Estimates for ideal, clean interfaces

the Cu6Sn5(001)/Pd4Se(110) interface was studied in ML-estimated r²SCAN+rVV10, where its ideal work of separation (W_sep) equals 3.2 J m⁻².
the YCu5(0001)/Ca2PI(0001) interface was studied in ML-estimated r²SCAN+rVV10 (remark: this method failed a lab check: work of separation), where its ideal work of separation (W_sep) equals 0.41 J m⁻².